Approximate values from a learned model for materials that may not exist (not first-principles results):

RbTmO2 (R-3m), Zr on Tm's site; ML-DD-RSH-CAM (remark: further charges may be stable; 4f levels left out); (0/+1) defect level above the top of the valence band 6.2 eV
Zr2Ti4Pt3F30 (P21/m), Er incorporated on the Pt sublattice; ML-HSE06 (remark: further charges may be stable; 4f levels left out); (0/+1) defect level above the top of the valence band 2.2 eV
tychite (Na6Mg2(CO3)4(SO4)), native Na interstitial; ML-r2SCAN with HSE06 band edges (remark: further charges may be stable); (0/+1) defect level above the top of the valence band 5.6 eV
BaZrS3 (Pnma), interstitial H; ML-r2SCAN+rVV10 with HSE06 band edges (remark: further charges may be stable); (0/+1) defect level above the top of the valence band 1.8 eV
BaTa2Se4 (Pmm2), Ba on Se's site; ML-r2SCAN with HSE06 band edges (remark: further charges may be stable); (0/+1) defect level above the top of the valence band 0.7 eV
In3GaSe6 (R-3), vacancy on the Ga sublattice; ML-r2SCAN with HSE06 band edges (remark: further charges may be stable); (0/+1) defect level above the top of the valence band 0.8 eV
Ba2Si5SnGe (Pnma), Sr incorporated on the Ba sublattice; ML-HSE06 (remark: further charges may be stable); (0/+1) defect level above the top of the valence band 0.0 eV
Mg2Ge (Fm-3m), native Mg interstitial; ML-HSE06 (remark: further charges may be stable); (0/+1) defect level above the top of the valence band 0.5 eV
Sr2AlGeAs (P21/m), Mo on As's site; ML-r2SCAN+rVV10 with HSE06 band edges (remark: further charges may be stable); (0/+1) defect level above the top of the valence band 0.2 eV
GaAlO3 (Pna21), Pm incorporated on the Ga sublattice; ML-r2SCAN with HSE06 band edges (remark: further charges may be stable; 4f levels left out); (0/+1) defect level above the top of the valence band 1.1 eV
GaAlAs2 (P-4m2), As-on-Ga antisite defect; ML-DD-RSH-CAM (remark: further charges may be stable); (0/+1) defect level above the top of the valence band 1.0 eV
AsTe3S4 (Cc), native Te interstitial; ML-r2SCAN+rVV10 with HSE06 band edges (remark: further charges may be stable); (0/+1) defect level above the top of the valence band 0.8 eV